Compound  Space group  Case  Method  Remark  Result
Ti5Cr2C7  P-1  (010) surface  ML-r2SCAN  -  surface energy 1.56 J/m^2
BaZrTe₃  #62  (101) face  ML-r2SCAN  -  VBM depth below vacuum 4.78 eV
cubic ThTe(110) on top of rhombohedral InF₃(112̄0)  -  -  ML-r2SCAN+rVV10  this method failed a lab check  W_sep 2.94 J/m^2
Li₃W₂O₄  #65  -  ML-r2SCAN  -  formation enthalpy -1.91 eV atom⁻¹
melt-quenched amorphous 73.4SiO₂–18.3Al₂O₃–8.3SrO (mol%)  -  -  ML-r2SCAN  a learned potential made the glass  formation energy per atom -3.01 eV atom⁻¹
Gd₂ErSb₂HI₁₄  #14  -  ML-r2SCAN+rVV10  -  electron band mass 6.9 m_e
IrSbS  #61  S-site N, in the growth that favours it most  ML-r2SCAN with HSE06 band edges  further charges may be stable  E_form (EF at midgap) 3.09 eV
Si16O31  P312  -  ML-HSE06  -  predicted Eg 6.58 eV
HfRh₃ deposited on Si(111), with interfacial Se  -  -  ML-r2SCAN  -  specific interface energy γi -0.85 J/m^2
titanium  #194  isolated Al impurity  ML-r2SCAN  -  solution enthalpy referenced to the pure solute element -1.01 eV
Au₃Sn₂  #166  Au–Sn antisite pair, charge: 0  ML-r2SCAN  -  energy required to interchange two atoms on nearby lattice sites 0.69 eV
LaCu₂Ga₅  #71  -  ML-r2SCAN  -  bare plasma frequency ωpl 5.03 eV
tungsten  #223  isolated S impurity  ML-r2SCAN  -  solution enthalpy referenced to the pure solute element 2.31 eV
Y2MnS4  Pnma  interstitial Y, in the growth that favours it most  ML-r2SCAN with HSE06 band edges  further charges may be stable  E_form (EF at midgap) 1.37 eV
Rh2Ge on GaAs(001)  -  -  ML-r2SCAN  -  specific interface energy γi 0.80 J/m^2
Rb5ReO6  P4/mmm  -  ML-r2SCAN  -  static relative permittivity 13.1
amorphous Co68Ta21Si5P6  -  -  ML-r2SCAN  a learned potential made the glass  mass density 11.10 g/cm^3
Sr₂Cu₃Te₅  #65  Sr hopping between interstitial positions, ion charge: 2, path: the easiest  ML-HSE06 on a learned potential's paths  -  migration energy ΔEm 0.66 eV
Pb₃ZnS  #221  (100) face  ML-PBEsol  -  surface energy 0.26 J/m^2
RbNp(SO₄)₂  #14  -  ML-r2SCAN  -  hole effective mass 48 m_e
junction between β-(InₓGa₁₋ₓ)₂O₃ (x = 0.125) and β-AlGaO₃, pseudomorphic on β-Al₀.₂₅Ga₁.₇₅O₃(001)  -  -  an ML model of a dielectric-dependent hybrid+SOC  this method failed a lab check  conduction-band offset (β-AlGaO₃ minus β-In₀.₂₅Ga₁.₇₅O₃) 1.11 eV
In4GeSe8  R3m  -  ML-r2SCAN+rVV10  -  directionally averaged lattice thermal conductivity κl at 300 K for a monoisotopic composition (Peierls–Boltzmann equation, r2SCAN) 1.27 W/(m K)
Al0.5Ga0.5As/MgSe on GaAs(110)  -  -  ML-HSE06+SOC  this method failed a lab check  valence-band offset (Al₀.₅Ga₀.₅As minus MgSe) 1.65 eV
Zn(0001)/Sn-terminated SrSnO₃(010) (orthorhombic perovskite structure) interface  -  -  ML-r2SCAN+rVV10  this method failed a lab check  W_sep 1.08 J/m^2